Be10Mg4FeMo5O30 (P-1); ML-r²SCAN+U; predicted band gap: 1.29 eV
ZrN (100)/1L BiOCl contact; ML-r²SCAN+rVV10 with HSE06 band edges (remark: this method failed a lab check); electron barrier: -0.75 eV